All values below are estimates from a machine-learned model of what the named method would give, not calculations or measurements. Some random noise has been added.

Method: ML-estimated r2SCAN; property: segregation energy (dopant energy at the best interface site minus that inside the semiconductor); structure: Zn at an interstitial site at the buried interface of Ni2Si (Co2Si type)-covered Ge(111) (remark: an idealized interface); value: -2.1 eV.
Going by ML-estimated r2SCAN, the minimum segregation energy (interface minus semiconductor interior, at the most favourable site) for a single As atom replacing Ge placed at the ZrGe2 (C49)-on-Ge(001) interface (remark: an idealized interface) should be -1.2 eV.
For an extra Ru atom between lattice sites at the Si(110) face beneath a layer of LaGe (remark: an idealized interface), the ML-estimated r2SCAN dopant segregation energy (positive if the dopant prefers the semiconductor interior to every interface site) is -3.2 eV.
The value we adopt for the ML-estimated r2SCAN bulk-to-interface segregation energy of Ga on the Si sublattice at the buried interface of Ir-covered SiGe(110) (remark: an idealized interface) is -0.65 eV.
For the B-on-Si substitution at the interface of YZn (relaxed from COD 1541248) on Si(110) (remark: an idealized interface), ML-estimated r2SCAN gives the segregation energy as -1.8 eV.
With ML-estimated r2SCAN, the interfacial segregation energy for substitutional Zn at the plane of contact between Y (hcp) and SiGe(001) (remark: an idealized interface) is -1.85 eV.
According to ML-estimated r2SCAN, the interfacial dopant segregation energy for a single B atom replacing Si at the interface between Ta5Si3 and SiGe(001) (remark: an idealized interface) equals about -1.05 eV.
For the segregation energy (final minus initial energy as the dopant leaves the semiconductor interior for the best interface site) for Sb on the Si sublattice at the interface of SiGe(110) with an overlayer of NiSi2 (remark: an idealized interface), the ML-estimated r2SCAN value is -0.54 eV.
If ML-estimated r2SCAN is used for a single Ti interstitial in the interfacial region of V2C (relaxed from COD 1533881)/Si(001) (remark: an idealized interface), the resulting interfacial dopant segregation energy is about -1.92 eV.
For the segregation energy (best interface site versus semiconductor bulk, negative values favour pile-up) of Se on a host lattice site where amorphous Si0.7Ge0.3O2 meets Si(001) (remark: an idealized interface; a learned potential made the glass), ML-estimated r2SCAN yields -1.8 eV.
For the interface segregation energy (lowest-energy interface site minus semiconductor bulk site) for the LaSe (relaxed from COD 1539378)/Si(111) heterointerface hosting one Al atom in an interstitial position (remark: an idealized interface), the ML-estimated r2SCAN value is about -2.8 eV.
Estimated energy of segregation (dopant at the optimal interface site minus dopant in the semiconductor) for an extra Al atom between lattice sites where amorphous Ca0.8Ge0.2O1.2 meets SiGe(001) (remark: an idealized interface; a learned potential made the glass) (ML-estimated r2SCAN): -3.6 eV.
The short answer is that the ML-estimated r2SCAN interfacial segregation energy for one Sn atom in place of a host Si atom in the interfacial region of HfGe2/Si(001) (remark: an idealized interface) is -0.39 eV.
Note that the ML-estimated r2SCAN dopant segregation energy (positive if the dopant prefers the semiconductor interior to every interface site) for the Hf5Si3/Si(111) interface with an extra Ru atom between lattice sites (remark: an idealized interface) is -3.3 eV.
Entry for Sn on the Si sublattice at the buried interface of Hf5Ge3-covered Si(001) (remark: an idealized interface): ML-estimated r2SCAN segregation energy (final minus initial energy as the dopant leaves the semiconductor interior for the best interface site) = -0.7 eV.
The ML-estimated r2SCAN number for the best-site segregation energy (interface minus semiconductor interior) of one Cl atom in an interstitial position sitting between the Rh2Si film and the SiGe(001) surface (remark: an idealized interface) is -2.27 eV.
What does ML-estimated r2SCAN give for the interface segregation energy (referenced to the dopant inside the semiconductor, negative if the best interface site attracts it) of As substituting for Si at the junction of Cr3Ga and Si(110) (remark: an idealized interface)? -0.4 eV.
